Rough figures, taken from calculations and perturbed at random

approximate HSE06 gives an empty Hf lattice site immediately neighbouring the Ta_Hf substitutional defect in HfZrO4 [Pc] (an ordered alloy) (remark: the host may rearrange around Ta_Hf–v_Hf(+1); v_Hf(0) can rearrange into a lower defect; the host may rearrange around v_Hf(0); v_Hf can rearrange into a lower defect) a binding energy (positive if they attract) (Ta_Hf(+1) + v_Hf(0) → Ta_Hf–v_Hf(+1)) of -0.08 eV.
approximate HSE06 gives Nb on Zr's site next to Si on Zr's site in monoclinic ZrO2 a defect-pair binding energy for Nb_Zr(+1) + Si_Zr(+1) → Nb_Zr–Si_Zr(+2) of -0.02 eV.
approximate HSE06 gives substitutional Ti on the Hf site and one Sc atom in place of a host Hf atom on neighbouring sites in HfO2 [Pca21] (remark: the host may rearrange around Sc_Hf–Ti_Hf(+2); the host may rearrange around Sc_Hf(+1)) a binding energy (positive if they attract) (Sc_Hf(+1) + Ti_Hf(+1) → Sc_Hf–Ti_Hf(+2)) of -0.32 eV.
approximate HSE06 predicts that one B atom in place of a host Si atom and one O atom in an interstitial position side by side in SiGe, ordered as zinc blende (the real alloy is random) (remark: B_Si(-1) can rearrange into a lower defect) has a binding energy (positive if they attract) (B_Si(-1) + O_i(0) → B_Si–O_i(-1)) of -0.05 eV.
approximate HSE06 predicts that one H atom in an interstitial position with Ca on the Al sublattice as its nearest neighbour in wurtzite AlN has a binding energy (attraction positive) for Ca_Al(0) + H_i(+1) → Ca_Al–H_i(+1) of 1.09 eV.
approximate r2SCAN predicts that Mo(i) in charge state +2 in CaF2 [Fm-3m] (fluorite-type) (remark: r2SCAN's barrier changed by -0.50 eV from the smaller supercell to the larger, so it may not be converged in the cell's size; The program warned of excitonic_instability at the lowest form or on the highest hop, so an electronic state may not be the lowest; At the highest saddle the closed shell isn't the lowest electronic state; If the spin changes on the way, to 2 unpaired electrons, the barrier in r2SCAN in the smaller cell could be as low as 3.77 eV; If the spin changes on the way, to 4 unpaired electrons, the barrier in r2SCAN could be as low as 2.74 eV; If the spin changes on the way, to 4 unpaired electrons, the barrier in HSE06 could be as low as 2.74 eV) has an energy barrier for diffusion (excluding formation) (in all three dimensions) of 3.98 eV.
approximate HSE06 predicts that substitutional F on the O sublattice paired with substitutional Sc on the Ti sublattice in antiferrodistortive SrTiO3 (remark: sensitive to the host's soft mode; the perfect host can distort, which the reference lacks) has a pair binding energy (F_O(+1) + Sc_Ti(-1) → F_O–Sc_Ti(0)) of 0.31 eV.
approximate HSE06 predicts that an aluminum vacancy paired with interstitial hydrogen in rhombohedral LaAlO3 (remark: the host may rearrange around v_Al–H_i(+1); the host may rearrange around v_Al–H_i(0)) has a transition level for +1/0 relative to the VBM of 0.96 eV.
approximate HSE06 gives the H interstitial as a nearest neighbour of the Mg-on-B substitution in cubic BN an association energy for Mg_B(-1) + H_i(-1) → Mg_B–H_i(-2) of -0.09 eV.
approximate HSE06 predicts that the nearest-neighbour pair of the V_Al defect and Y occupying one Al site in α-Al2O3 (remark: Y_Al–v_Al can rearrange into a lower defect; v_Al can rearrange into a lower defect) has a complex binding energy, Y_Al(0) + v_Al(-1) → Y_Al–v_Al(-1) of 1.24 eV.
approximate HSE06 gives the first-neighbour pair formed by the Cl-on-O substitution and Mg at a site normally held by Cu in cuprite Cu2O (remark: Cl_O–Mg_Cu can rearrange into a lower defect) a binding energy (positive if they attract) (Cl_O(0) + Mg_Cu(+1) → Cl_O–Mg_Cu(+1)) of 0.59 eV.
approximate HSE06 predicts that O on the N site paired with a Ga vacancy in hexagonal GaN has a binding energy associated with O_N(+1) + v_Ga(-2) → O_N–v_Ga(-1) of 2.33 eV.
approximate HSE06 gives the nearest-neighbour pair of a vacancy on the Sc sublattice and the F-on-O substitution in bixbyite Sc2O3 (remark: the host may rearrange around F_O–v_Sc(+1)) a complex binding energy, F_O(+1) + v_Sc(0) → F_O–v_Sc(+1) of 0.62 eV.
approximate HSE06 gives B substituting for C next to Si on the C site in diamond a location of ε(0/-1) above the valence band edge of 1.86 eV.
approximate HSE06 predicts that the first-neighbour pair formed by O occupying one Se site and Re on the W sublattice in 2H-WSe2 (remark: the donor level of Re_W is probably too deep) has an energy released by the reaction O_Se(0) + Re_W(-1) → O_Se–Re_W(-1) of 0.1 eV.
approximate HSE06 gives F at an interstitial site directly beside a single Sn atom replacing Ga in InGaZnO4 [P2/m] (an ordered alloy) (remark: F_i can rearrange into a lower defect) a binding energy with pair and constituents neutral of 3.14 eV.